These calculated values have been blurred a little, so none is exact

β-Si3N4 in P6_3/m, pair made of an interstitial H atom and the Si vacancy; approximate HSE (remark: the host may rearrange around v_Si–H_i(0); the host may rearrange around v_Si–H_i(-1)); (0/-) acceptor level above the valence band 1.02 eV
SnO2 in P4_2/mnm, F diffusing interstitially, rutile, 1+ charge state; approximate r²SCAN; migration energy barrier along the [1 1 0] direction 0.99 eV
alpha-Al2O3, pair made of the O vacancy and Hf substituting for Al; approximate HSE; binding energy (Hf_Al⁺ + V_O⁰ ⇌ (Hf_Al–V_O)⁺, positive if bound) 0.75 eV
wurtzite AlN in P63mc, C on N's site next to Si on Al's site; approximate HSE; (+/0) donor level above the valence band 0.3 eV
hexagonal La2O3 in P-3m1, Hf on La's site next to Zr on La's site; approximate HSE (remark: a level of Hf_La–Zr_La(-1) may be missing); (-/2-) double acceptor level above the valence band 4.57 eV
BN in F-43m, pair made of an interstitial H atom and Be substituting for B; approximate HSE; binding energy (Be_B⁻ + H_i⁻ ⇌ (Be_B–H_i)²⁻, positive if bound) -0.29 eV
MgO in Fm-3m, Li on Mg's site next to Ti on Mg's site; approximate HSE; binding energy (Li_Mg⁻ + Ti_Mg²⁺ ⇌ (Li_Mg–Ti_Mg)⁺, positive if bound) 1.38 eV
2H-WSe2, pair made of the Se vacancy and Ta substituting for W; approximate HSE; binding energy (neutral defects, positive if bound) -0.08 eV
ordered Hf0.5Zr0.5O2 in Pc, Au diffusing interstitially, ordered ferroelectric, 1- charge state; approximate r²SCAN (remark: In r2SCAN a form with the displaced host atom further from the guest, or the host further rearranged, lies up to 0.1 eV below the lowest compact form); migration energy barrier along the [1 0 0] direction 1.54 eV
ZrO2 in P2_1/c, N diffusing interstitially, monoclinic, 3+ charge state; approximate HSE; migration energy in the (1 0 0) plane 1.36 eV
zinc-blende GaP in F-43m, Te on P's site next to a vacancy of Ga; approximate HSE (remark: v_Ga can rearrange into a lower defect); binding energy (Te_P⁺ + V_Ga³⁻ ⇌ (Te_P–V_Ga)²⁻, positive if bound) 2.13 eV
HfSiO4 in I4_1/amd, pair made of the Hf vacancy and Si on the Hf site; approximate HSE; (0/-) acceptor level above the valence band 0.68 eV
monoclinic HfO2, pair made of an interstitial H atom and C substituting for O; approximate HSE (remark: C_O–H_i(+7) may not be converged; the host may rearrange around C_O(+6); C_O(+6) may not be converged); binding energy (C_O⁶⁺ + H_i⁺ ⇌ (C_O–H_i)⁷⁺, positive if bound) -1.33 eV
TiC in Fm-3m, B diffusing interstitially, rock-salt; approximate r²SCAN; migration energy (Em) for three-dimensional transport 1.74 eV
low quartz (SiO2), pair made of an interstitial F atom and C substituting for Si; approximate HSE (remark: some electrons of C_Si–F_i(-3) may be the host's own; C_Si–F_i(-3) may not be converged; C_Si–F_i can rearrange into a lower defect); (2-/3-) triple acceptor level below the conduction band 0.58 eV
bixbyite In2O3 in Ia-3, N substituting for O; approximate HSE; (3+/2+) triple donor level above the valence band 1.66 eV
SiC in F-43m, Ru diffusing interstitially, 3C, 2+ charge state; approximate r²SCAN; migration energy (Em) for three-dimensional transport 3.14 eV
diamond-cubic Ge, divacancy; approximate HSE (remark: v_Ge–v_Ge(0) may not be converged); binding energy (neutral defects, positive if bound) 1.5 eV
Sc2O3 in Ia-3, N diffusing interstitially, bixbyite, 3+ charge state; approximate r²SCAN; migration energy (Em) for three-dimensional transport 0.5 eV
wurtzite GaN in P6_3mc, pair made of an interstitial F atom and Zn substituting for Ga; approximate HSE (remark: Zn_Ga–F_i can rearrange into a lower defect; F_i can rearrange into a lower defect); binding energy (neutral defects, positive if bound) 1.63 eV
rhombohedral LaAlO3 in R-3c, F on O's site next to Mg on Al's site; approximate HSE; (+/0) donor level above the valence band 0.02 eV
InGaZnO4 in P2/m, interstitial F next to interstitial H, an ordered alloy; approximate HSE (remark: F_i–H_i(+2) is lower with its parts further apart; the host may rearrange around F_i–H_i(+2); F_i(+1) can rearrange into a lower defect; F_i can rearrange into a lower defect); binding energy (F_i⁺ + H_i⁺ ⇌ (F_i–H_i)²⁺, positive if bound) 0.23 eV
cubic BAs, pair made of the B vacancy and Si substituting for B; approximate HSE; (-/2-) double acceptor level above the valence band 1.54 eV
ordered In0.5Ga0.5As in P-4m2, La diffusing interstitially, ordered zinc-blende, 3+ charge state; approximate r²SCAN; migration energy in the (0 0 1) plane 0.99 eV
Y3Al5O12 in Ia-3d, Sb migration by the interstitial mechanism, garnet, charge +5; approximate r²SCAN (remark: In r2SCAN a form with the displaced host atom further from the guest, or the host further rearranged, lies up to 0.6 eV below the lowest compact form); migration energy (Em) for three-dimensional transport 2.22 eV
c-Si, pair made of an interstitial Li atom and Pt on a lattice site; approximate HSE; (0/-) acceptor level below the conduction band -0.29 eV
tetragonal SnO, pair made of an interstitial H atom and an interstitial H atom; approximate HSE; binding energy (neutral defects, positive if bound) 1.35 eV
2H-MoS2, pair made of the Mo vacancy and W substituting for Mo; approximate HSE; binding energy (W_Mo⁰ + V_Mo⁻ ⇌ (W_Mo–V_Mo)⁻, positive if bound) -0.6 eV
cubic diamond (C), pair made of Al on a lattice site and Al on a lattice site; approximate HSE; binding energy (neutral defects, positive if bound) 3.33 eV
zincblende CdTe, pair made of an interstitial H atom and In substituting for Cd; approximate HSE; binding energy (neutral defects, positive if bound) 0.72 eV
alpha-quartz GeO2, pair made of an interstitial H atom and the Ge vacancy; approximate HSE (remark: v_Ge–H_i can rearrange into a lower defect; v_Ge can rearrange into a lower defect); binding energy (V_Ge⁻ + H_i⁺ ⇌ (V_Ge–H_i)⁰, positive if bound) 3.15 eV